These calculated values have been blurred a little, so none is exact

When the Mg–H complex (Mg_Hf–Hᵢ) in baddeleyite-type hafnium oxide is calculated with approximate DFT-HSE06, the transition level above valence band (-1/-3) is 4.84 eV.
We ran approximate DFT-HSE06 on the N–N complex (Nᵢ–Nᵢ) in 4H-silicon carbide in P6₃mc, hexagonal (remark: N_i can rearrange into a lower defect) and found that its binding energy (positive if they attract) (between neutral defects) is 2.21 eV.